Machine-learning estimates, not calculations

With ML-predicted HSE06, we obtain for Be at an interstitial site adjacent to S at a site normally held by N in wurtzite GaN a binding energy (Fermi level at the conduction band's bottom) of -0.38 eV.